| crystal | space group | case | theory | ionization potential [eV] |
|---|---|---|---|---|
| Tl2TiO3 | Cmcm | (110) slab | ML-r²SCAN | 5.19 |